Machine-learning estimates, not calculations

Q: What does estimated r²SCAN+rVV10 give for Mo2GaC(0001) with a W5Si3(101) overlayer?
A: The work of separation is 5.13 J/m².

Task: estimate the estimated r²SCAN+rVV10 result for Pb(111)/PbF2(110) (fluorite structure) (remark: this method failed a lab check: a work of adhesion's change between two substrates).
Answer: work of separation 0.34 J/m²

Task: estimate the estimated r²SCAN+rVV10 result for BiOI(001) with a PrBr3(10-11) overlayer.
Answer: work of separation 0.19 J/m²

Task: estimate the estimated r²SCAN+rVV10 result for P63/mmc Hf(0001) on Fm-3m Co2MnGe(110).
Answer: work of separation 4.48 J/m²

Q: What does estimated r²SCAN+rVV10 give for I4/mcm Zr2Ni(110) on Fm-3m K2Pt(111) (remark: this method failed a lab check: work of separation)?
A: The work of separation is 2.03 J/m².

Task: estimate the estimated r²SCAN+rVV10 result for Gd2Ti2O7(100) with a Pb(100) overlayer (remark: this method failed a lab check: work of separation).
Answer: work of separation 0.55 J/m²

Task: estimate the estimated r²SCAN+rVV10 result for Pnma SnSe(100) on R-3m NaInSe2(10-11).
Answer: work of separation 0.34 J/m²

Q: What does estimated r²SCAN+rVV10 give for Cd(0001)/ZnAl2O4(001) (spinel structure) (remark: this method failed a lab check: a work of adhesion's change between two substrates)?
A: The work of separation is 0.51 J/m².

Q: What does estimated r²SCAN+rVV10 give for InSb(100) with a CaTi2O4(001) overlayer (remark: this method failed a lab check: work of separation)?
A: The work of separation is 1.3 J/m².

Task: estimate the estimated r²SCAN+rVV10 result for BeF2(10-10) with an Ag4SiO4(111) overlayer.
Answer: work of separation 0.87 J/m²

Task: estimate the estimated r²SCAN+rVV10 result for Fm-3m Ni(111) on R-3m RbHoS2(10-11) (remark: this method failed a lab check: work of separation).
Answer: work of separation 1.06 J/m²

Task: estimate the estimated r²SCAN+rVV10 result for RbPrSe2(10-14) with a TiRe(110) overlayer (remark: this method failed a lab check: work of separation).
Answer: work of separation 1.65 J/m²

Task: estimate the estimated r²SCAN+rVV10 result for Nb6C5(11-1) with a Zn(0001) overlayer.
Answer: work of separation 2.73 J/m²

Task: estimate the estimated r²SCAN+rVV10 result for TiO2(101) [I4_1/amd] with a BaI2(101) overlayer.
Answer: work of separation 0.51 J/m²

Task: estimate the estimated r²SCAN+rVV10 result for LaGaO3(100) with a Sb2S3(100) overlayer.
Answer: work of separation 0.46 J/m²

Task: estimate the estimated r²SCAN+rVV10 result for K2MgH4(001) with a Sc2C(0001) overlayer (remark: this method failed a lab check: work of separation).
Answer: work of separation 0.42 J/m²

Task: estimate the estimated r²SCAN+rVV10 result for PbTe(100) with a BaZrN2(001) overlayer.
Answer: work of separation 0.58 J/m²

Task: estimate the estimated r²SCAN+rVV10 result for ThN(100) with a TaGe2(10-10) overlayer.
Answer: work of separation 2.37 J/m²

Q: What does estimated r²SCAN+rVV10 give for Ir(110) with a ZrAl3(101) overlayer?
A: The work of separation is 5.75 J/m².

Q: What does estimated r²SCAN+rVV10 give for Ta4AlC3(0001) with a Zr2InN(0001) overlayer?
A: The work of separation is 4.34 J/m².

Task: estimate the estimated r²SCAN+rVV10 result for Cu2CdGeSe4(001) with a Cu3Au(100) overlayer (remark: this method failed a lab check: work of separation).
Answer: work of separation 1.67 J/m²

Task: estimate the estimated r²SCAN+rVV10 result for Zr2N2S(0001) with a TaB(010) overlayer (remark: this method failed a lab check: work of separation).
Answer: work of separation 4.21 J/m²

Q: What does estimated r²SCAN+rVV10 give for Be(10-11) with an Au(110) overlayer?
A: The work of separation is 2.96 J/m².

Task: estimate the estimated r²SCAN+rVV10 result for I4/mcm CuAl2(110) on Im-3m Ta(111).
Answer: work of separation 4.62 J/m²

Task: estimate the estimated r²SCAN+rVV10 result for Cu3Al(001) with a V(111) overlayer.
Answer: work of separation 3.35 J/m²

Task: estimate the estimated r²SCAN+rVV10 result for Cu3Au(111)/BeO(10−10) (wurtzite structure) (remark: this method failed a lab check: a work of adhesion's change between two substrates).
Answer: work of separation 0.64 J/m²

Q: What does estimated r²SCAN+rVV10 give for Hf2N2S(0001) with a PtIn2(110) overlayer (remark: this method failed a lab check: work of separation)?
A: The work of separation is 0.95 J/m².

Q: What does estimated r²SCAN+rVV10 give for SrN6(011) with a Sc2C(01-11) overlayer (remark: this method failed a lab check: work of separation)?
A: The work of separation is 1.46 J/m².

Task: estimate the estimated r²SCAN+rVV10 result for I4/mmm Th2N2Te(101) on R-3m KPrO2(0001).
Answer: work of separation 0.6 J/m²

Task: estimate the estimated r²SCAN+rVV10 result for Tc(0001) with a Ti2N(110) overlayer.
Answer: work of separation 4.46 J/m²

Q: What does estimated r²SCAN+rVV10 give for SrBr2(100) with a LaH2(111) overlayer (remark: this method failed a lab check: work of separation)?
A: The work of separation is 0.71 J/m².

Task: estimate the estimated r²SCAN+rVV10 result for Sr3Ti2O7(001) with a Fe3Al(100) overlayer (remark: this method failed a lab check: work of separation).
Answer: work of separation 1.51 J/m²